Provenance: each value below was estimated by a machine-learned model emulating the named method, and none was calculated or measured. Some random noise has been added.

For C on Ge's site next to Sr on Ge's site in diamond-cubic Ge (Fd-3m), the binding energy for neutral pair from neutral constituents (energy cost of separating the pair) expected from ML-estimated HSE06 hybrid DFT is about 1.4 eV.
Modelling the RhGe/Ge(001) heterointerface hosting interstitial Co (remark: an idealized interface) with ML-estimated r2SCAN meta-GGA, one finds that the best-site segregation energy (interface minus semiconductor interior) is -2.11 eV.
Estimated energy of segregation (dopant at the optimal interface site minus dopant in the semiconductor) for F at an interstitial site at the buried interface of ScAl3 (Cu3Au type)-covered Si(110) (remark: an idealized interface) (ML-estimated r2SCAN meta-GGA): -2.30 eV.
The ML-estimated r2SCAN+rVV10 number for the relaxed separation energy per unit area of Sb(0001) bonded to CuAl2-structured Ta2Si(101) with 1.2e15 atoms/cm² of N in between (remark: this method has passed no lab check, and failed one on pairs that react) is 0.3 J m⁻².
If you need the Eb (positive means attraction) for neutral defects for an Al_{i}-Ti_{Si} pair in Si-I, ML-estimated HSE06 hybrid DFT gives 1.3 eV.
The ML-estimated HSE06 hybrid DFT prediction for the binding energy (positive if they attract) (between neutral defects) of substitutional Se on the S site paired with substitutional Pt on the Mo site in 2H-MoS$_2$ is about -0.1 eV.
Property: work of separation after relaxation; system: an interface holding a sheet density of 1.3e15 Mg atoms per cm² between Au(001) and rutile-structured IrO2(101) (remark: this method has passed no lab check, and failed one on pairs that react); ML-estimated r2SCAN+rVV10 value: 3.2 J m⁻².
If you need the pairing energy (isolated defects minus complex) for neutral defects for a Se-on-N substitution neighboring a Br-on-N substitution (SeN–BrN) in h-boron nitride (P6$_{3}$/mmc), ML-estimated HSE06 hybrid DFT gives 3.0 eV.
ML-estimated r2SCAN meta-GGA solute segregation energy (energy with the dopant at its preferred interface site less that with it in the semiconductor) for an interstitial Co atom at the junction of PdSi and Ge(001) (remark: an idealized interface): -2.35 eV.
For reference, the ML-estimated HSE06 hybrid DFT complex binding energy for neutral pair from neutral constituents (energy released on pairing) for the complex formed by the Pt interstitial and Sc incorporated on the Ge sublattice in zinc-blende Si₀.₅Ge₀.₅ (modeled as an ordered alloy) is about 3.5 eV.
Question: For a pair made of an interstitial fluorine atom and a nitrogen vacancy defect (F(i)–Vac(N)) in hexagonal BN, what is the binding energy (positive if they attract) (between neutral defects) in ML-estimated HSE06 hybrid DFT? Answer: about 6.0 eV.
Note on Si substituting for O paired with interstitial Ti in cuprite cuprous oxide: binding energy (positive if they attract) (between neutral defects) with ML-estimated HSE06 hybrid DFT is about 1.56 eV.
In the case of the As2N2V cluster in germanium (remark: all defects neutral), the total vacancy-dopant binding energy from ML-estimated HSE06 hybrid DFT is about 6.6 eV.
